Q: What does ML-r2SCAN+rVV10 give for PtTe₂(0001) with a Ta₃B₂(100) overlayer (remark: this method failed a lab check)?
A: The work of separation is 2.26 J/m².

Task: estimate the ML-r2SCAN with HSE06's shift result for amorphous Mg₃₂Sr₁₈O₅₀ (remark: a learned potential made the glass; this method failed a lab check).
Answer: estimated Tauc gap 4.09 eV

Q: What does ML-r2SCAN meta-GGA give for titanium-zirconium-aluminum glass (67 at.% Ti, 20 at.% Zr and 13 at.% Al) (remark: a learned potential made the glass; the modulus is about 15% above a fully relaxed glass's)?
A: The Young's modulus is 91 GPa.

Task: estimate the ML-r2SCAN+rVV10 result for amorphous germanium-selenium-sulfur (23 at.% Ge, 7 at.% Se and 70 at.% S) (remark: a learned potential made the glass).
Answer: density 2.62 g/cm³

Q: What does ML-RPBE give for the (202̄1) facet of B2 Gd1 Ru3 (P6/mmm)?
A: The adsorption energy of O by RPBE is -1.38 eV.

Task: estimate the ML-r2SCAN+rVV10 with HSE06 band edges result for substitutional terbium on the copper site in Cu2ZnSiTe4 (#121) (remark: further charges may be stable; 4f levels left out).
Answer: transition level above valence band (+1/0) 0.62 eV

Q: What does ML-r2SCAN+rVV10 give for Cs4 S2 Se1 Te3 (Pm)?
A: The formation energy is -0.98 eV per atom.

Task: estimate the ML-r2SCAN meta-GGA result for H3 O2 Sc1 Te1 Y2 (P1).
Answer: electronic permittivity 6.66

Q: What does ML-r2SCAN+U give for Na2CdTiO4 (P21/m)?
A: The estimated band gap is 3.21 eV.

Q: What does ML-r2SCAN+rVV10 give for amorphous Zr₂₉.₆Ti₃Pb₁O₆₆.₃ (remark: a learned potential made the glass)?
A: The Young's modulus is 135 GPa.

Task: estimate the ML-HSE06 hybrid DFT result for Sc2GaO4 (Immm).
Answer: electronic permittivity 4.42

Task: estimate the ML-r2SCAN meta-GGA result for a-SiO₂/a-HfO₂ (oxide layer: 75% Lu + 25% U) (remark: a learned potential made the glass; this method failed a lab check; the HfO2 is largely crystalline).
Answer: threshold shift -0.138 V